Rough figures, taken from calculations and perturbed at random

Compound, Case, Functional, Pairing energy for C_O⁺ + S_O⁰ → (C_O–S_O)⁺ (> 0 is attractive) [eV]
alpha-quartz SiO2, complex of C substituting for O and S substituting for O, approximate HSE06, 2.33